Approximate values from a learned model for real and hypothetical materials (not simulated directly)

Within ML-DFT (r2SCAN), HfFeRhPt [Pmmm] is found to have an elastic constant (C33) of 307 GPa.
Within ML-DFT (r2SCAN), Hf2AuAl2 [P4/mbm] is found to have a states at Fermi level of 0.263 per eV per atom.